Estimates for ideal, clean interfaces

According to ML-estimated r2SCAN+rVV10, hexagonal La₁₀Si₈O₃ (101̄0) with a hexagonal Ru (0001) overlayer has a work of separation of 3.4 J/m².